Machine-learning estimates, not calculations

[ML-r²SCAN+rVV10] trigonal Ni2In3(01-11) grown on tetragonal MoSi2(101): work of separation = 2.2 J m⁻²
[ML-r²SCAN+rVV10] hexagonal Pd2Si(10-10) grown on hexagonal Be(10-11): work of separation = 3.3 J m⁻²
[ML-r²SCAN+rVV10] tetragonal Ti2N(110) grown on monoclinic CoGe(110): work of separation = 4.2 J m⁻²
[ML-r²SCAN+rVV10] P63/mmc Ti2GaC(0001) on Pbca ZnSb(100) (remark: this method failed a lab check: work of separation): work of separation = 3.1 J m⁻²
[ML-r²SCAN+rVV10] cubic Au(110) grown on orthorhombic CuSe2(010): work of separation = 1.2 J m⁻²
[ML-r²SCAN+rVV10] calcite-type MgCO3(10−14)–Sr(111) interface (remark: this method failed a lab check: a work of adhesion's change between two substrates): work of separation = 0.6 J m⁻²
[ML-r²SCAN+rVV10] hexagonal TaB2(10-12) grown on cubic Ge(100) (remark: this method failed a lab check: work of separation): work of separation = 2.6 J m⁻²
[ML-r²SCAN+rVV10] F-43m AgI(110) on P63/mmc CuScO2(10-10): work of separation = 0.3 J m⁻²
[ML-r²SCAN+rVV10] fluorite-type NiSi2(110)–Ba(110) interface (remark: this method has passed no lab check, and failed one on pairs that react): work of separation = 1.9 J m⁻²
[ML-r²SCAN+rVV10] cubic V(111) grown on orthorhombic NdBO3(011) (remark: this method failed a lab check: work of separation): work of separation = 1.9 J m⁻²
[ML-r²SCAN+rVV10] tetragonal HfH2(101) grown on rhombohedral RbSmO2(10-14) (remark: this method failed a lab check: work of separation): work of separation = 0.8 J m⁻²
[ML-r²SCAN+rVV10] orthorhombic Pt2Ge3(001) grown on orthorhombic Nb3B4(001): work of separation = 3.6 J m⁻²